{"compound": "amorphous Co45P32Ga13B10", "method": "ML-DFT (r2SCAN)", "remark": "a learned potential made the glass", "E_form [eV/atom]": -0.18}
{"compound": "Sn0.87Si0.07Zn0.06O1.94 glass", "method": "ML-r²SCAN+rVV10", "remark": "a learned potential made the glass", "E_form [eV/atom]": -1.80}
{"compound": "AlSiOxNy glass (Al:Si = 72:28, O:N = 50:50)", "method": "ML-r²SCAN+rVV10", "remark": "a learned potential made the glass", "E_form [eV/atom]": -2.15}
{"compound": "amorphous Cu74Zr26 oxynitride with 29% N", "method": "ML-r²SCAN+rVV10", "remark": "a learned potential made the glass", "E_form [eV/atom]": -1.54}
{"compound": "amorphous Ga16Ge21Se51Si12", "method": "ML-r²SCAN+rVV10", "remark": "a learned potential made the glass", "E_form [eV/atom]": -0.32}
{"compound": "amorphous N48P35Al17 oxynitride with 18% N", "method": "ML-r²SCAN+rVV10", "remark": "a learned potential made the glass", "E_form [eV/atom]": -1.88}
{"compound": "amorphous Ge40S49Te11", "method": "ML-r²SCAN+rVV10", "remark": "a learned potential made the glass", "E_form [eV/atom]": -0.18}
{"compound": "Mg0.63Al0.25Si0.12O1.245 glass", "method": "ML-r²SCAN+rVV10", "remark": "a learned potential made the glass", "E_form [eV/atom]": -3.02}